Estimates, from a fitted model

For each compound: ML-estimated fundamental band gap [electron-volts]; ML-estimated high-frequency dielectric constant; ML-estimated volume per atom [Å³ per atom]; ML-estimated thermal conductivity [W/(m K)]; ML-estimated formation enthalpy [eV per atom]
cubic K6NCl3 (Fm-3m) = 2.08 2.62 30.8 1.1 -1.31
NaYbS0.05Se1.95 = 1.89 5.7 24.6 1.7 -1.79
Sn2SbS1.6Se0.4I3 = 1.55 8.7 33.1 0.47 -0.40
Nb0.8Ta0.2SbO4 = 3.10 5.7 13.47 1.4 -2.30
Rb4P2WS10 = 2.29 4.14 27.8 0.78 -0.94
Zn3Se2S = 2.87 5.7 21.7 7.3 -0.93
dihydrogen selenide = 4.24 3.33 17.22 4.2 -0.06
Eu3Zr2I2O7F10 = 3.17 2.95 14.90 1.7 -3.17
In0.1Ga0.7As0.9P0.3 = 1.23 11.5 22.2 2.5 -0.33
KInSi2S6 = 3.09 4.66 23.9 1.2 -0.99
PdN2O6 = 2.23 3.28 12.62 3.4 -0.33
CdSiS3 = 3.25 5.5 21.8 1.5 -0.84
tetragonal Ti4N2O5 (I4cm) = 1.95 7.8 10.13 4.4 -2.72
Be1.75Zn0.25GaHO4 (Pbca) = 5.53 2.85 8.90 5.4 -2.36
TlGa0.95Pr0.05S2 = 2.71 6.4 24.6 0.74 -0.74
GdB1.8Te4.2 = 0.93 10.1 26.5 1.6 -0.52
Tl4Ag2Te3S4 = 0.98 10.9 27.1 0.42 -0.21
ordered In1.5Ga0.5O3 = 3.24 3.91 12.17 9 -2.00
SrLi2GeSe4 = 2.54 5.3 23.9 1.5 -1.28
Li2S0.97Se0.03 = 4.20 3.73 15.68 9 -1.54
K2Pt(IO3)6 = 2.41 4.09 15.58 1.1 -0.62
orthorhombic PrZr2Se6 (Immm) = 0.77 9.6 25.5 1.5 -1.66
Rb3Nb2AsS11 = 2.04 4.88 26.1 0.9 -0.92
Cs2SnI5.27Br0.73 = 1.27 4.64 43.6 0.36 -1.11